{"formula": "In0.5625Al0.4375P/Al0.3125In0.6875As0.8125Sb0.1875 on InP(001)", "xc": "ML-HSE06 + SOC", "remark": "this method failed a lab check", "conduction-band offset (Al0.3125In0.6875As0.8125Sb0.1875 minus In0.5625Al0.4375P) [eV]": -0.4}
{"formula": "ZnTe0.1875Se0.8125/Ga0.25Al0.75As (substrate: InP(110))", "xc": "ML-HSE06 + SOC", "remark": "this method failed a lab check", "conduction-band offset (Al0.75Ga0.25As minus ZnSe0.8125Te0.1875) [eV]": 0.3}
{"formula": "AlP0.3125As0.6875/Al0.25Ga0.75As0.75Sb0.25 (substrate: GaAs(001))", "xc": "ML-HSE06 + SOC", "remark": "this method failed a lab check", "conduction-band offset (Al0.25Ga0.75As0.75Sb0.25 minus AlAs0.6875P0.3125) [eV]": 0.3}
{"formula": "In0.5625Al0.4375As0.4375Sb0.5625/In0.125Al0.3125Ga0.5625Sb (substrate: In0.75Al0.25As(001))", "xc": "ML-HSE06 + SOC", "remark": "this method failed a lab check", "conduction-band offset (In0.125Al0.3125Ga0.5625Sb minus In0.5625Al0.4375As0.4375Sb0.5625) [eV]": 0.3}
{"formula": "aluminum phosphide/GaP0.5625As0.4375 (substrate: GaAs(110))", "xc": "ML-HSE06 + SOC", "remark": "this method failed a lab check", "conduction-band offset (GaAs0.4375P0.5625 minus AlP) [eV]": 0.4}
{"formula": "Al0.125Ga0.875As0.8125Sb0.1875/GaP0.4375As0.5625 (substrate: In0.4375Ga0.5625P(001))", "xc": "ML-HSE06 + SOC", "remark": "this method failed a lab check", "conduction-band offset (GaAs0.5625P0.4375 minus Al0.125Ga0.875As0.8125Sb0.1875) [eV]": 0.1}
{"formula": "GaSb0.6875As0.3125/Al0.75In0.25As (substrate: Zn0.5Mg0.5S(110))", "xc": "ML-HSE06 + SOC", "remark": "this method failed a lab check", "conduction-band offset (In0.25Al0.75As minus GaAs0.3125Sb0.6875) [eV]": 0.0}
{"formula": "Si0.0625Ge0.84375Sn0.09375/silicon (substrate: Ge(110))", "xc": "ML-HSE06 + SOC", "remark": "this method failed a lab check", "conduction-band offset (Si minus Si0.0625Ge0.84375Sn0.09375) [eV]": -0.3}
{"formula": "Ge0.5Si0.5/Ge0.6875Si0.3125 (substrate: GaAs(001))", "xc": "ML-HSE06 + SOC", "remark": "this method failed a lab check", "conduction-band offset (Si0.3125Ge0.6875 minus Si0.5Ge0.5) [eV]": 0.2}
{"formula": "Hg0.5Zn0.3125Mg0.1875Te/cadmium telluride (substrate: CdTe(001))", "xc": "ML-HSE06 + SOC", "remark": "this method failed a lab check", "conduction-band offset (CdTe minus Hg0.5Zn0.3125Mg0.1875Te) [eV]": 0.3}
{"formula": "AlSb0.6875As0.3125/aluminum antimonide (substrate: InP(001))", "xc": "ML-HSE06 + SOC", "remark": "this method failed a lab check", "conduction-band offset (AlSb minus AlAs0.3125Sb0.6875) [eV]": 0.0}
{"formula": "AlSb0.875P0.125/In0.1875Al0.8125As0.1875Sb0.8125 (substrate: In0.875Al0.125As(001))", "xc": "ML-HSE06 + SOC", "remark": "this method failed a lab check", "conduction-band offset (In0.1875Al0.8125As0.1875Sb0.8125 minus AlP0.125Sb0.875) [eV]": 0.1}